These calculated values have been blurred a little, so none is exact.

For the Ru (11-20)/monolayer GaSe contact (remark: the sheet didn't stay whole), the work of adhesion W_adh for rigid separation expected from approximate r2SCAN+rVV10 is about 1.85 J/m^2.
As for crystalline TiWN2 on a ZrO2 substrate, interfacial oxygen 2 nm⁻² (remark: a learned potential made the glass), the work of adhesion Wad for rigid separation with approximate DFT (r2SCAN) comes out at about 3.70 J/m^2.
The approximate r2SCAN+rVV10 prediction for the work of adhesion W_adh for rigid separation of the Bi (0001)/monolayer BiOI contact is 0.56 J/m^2.
Applied to the Ti2CCl2/monolayer h-BN contact, approximate r2SCAN+rVV10 gives the work of adhesion W_adh for rigid separation as about 0.36 J/m^2.
According to approximate DFT (r2SCAN), the work of adhesion Wad for rigid separation for Ir3Co on a HfO2 substrate (remark: a learned potential made the glass) equals about 1.73 J/m^2.
Approximate r2SCAN+rVV10 work of adhesion W_adh for rigid separation for the TaC (100)/monolayer GaS contact: about 0.5 J/m^2.
Approximate DFT (r2SCAN) predicts the work of adhesion Wad for rigid separation for crystalline Hf3MoN4 on an Al2O3 substrate, interfacial oxygen 7 nm⁻² (remark: a learned potential made the glass) to be about 4.14 J/m^2.
When the NiSi2 (110)/monolayer PtSe2 contact is treated with approximate r2SCAN+rVV10, the work of adhesion W_adh for rigid separation is 0.74 J/m^2.
Using approximate r2SCAN+rVV10, we find that the work of adhesion W_adh for rigid separation for the Cr (110)/monolayer α-In2Se3 (tetrahedral In down) contact (remark: the sheet didn't stay whole) is about 5.83 J/m^2.
The approximate DFT (r2SCAN) result for the work of adhesion Wad for rigid separation of crystalline HfC on a HfO2 substrate, interfacial oxygen 4.5 nm⁻² (remark: a learned potential made the glass) is about 3.89 J/m^2.
Evaluating the work of adhesion Wad for rigid separation for Bi3Ir on a SiO2 substrate (remark: a learned potential made the glass) with approximate DFT (r2SCAN) gives 0.50 J/m^2.
For the Pt (110)/monolayer PdS2 contact (remark: the sheet didn't stay whole), the work of adhesion W_adh for rigid separation at the approximate r2SCAN+rVV10 level of theory is about 1.9 J/m^2.
The entry for the 1T-TaS2/monolayer GeSe contact records the approximate r2SCAN+rVV10 work of adhesion W_adh for rigid separation as about 0.02 J/m^2.
For W3Os on a ZrO2 substrate (remark: a learned potential made the glass), approximate DFT (r2SCAN) gives the work of adhesion Wad for rigid separation as about 2.9 J/m^2.
The work of adhesion W_adh for rigid separation obtained with approximate r2SCAN+rVV10 for the NiTe2/monolayer PtTe2 contact is 1.2 J/m^2.
Q: What is the approximate DFT (r2SCAN) work of adhesion Wad for rigid separation for Zr3Si on amorphous ZrO2 (remark: a learned potential made the glass)? A: 3.4 J/m^2.
For the Tl (10-10)/monolayer GaSe contact, the work of adhesion W_adh for rigid separation expected from approximate r2SCAN+rVV10 is 0.15 J/m^2.
The entry for monolayer phosphorene on VSe2 records the approximate r2SCAN+rVV10 work of adhesion W_adh for rigid separation as 0.05 J/m^2.
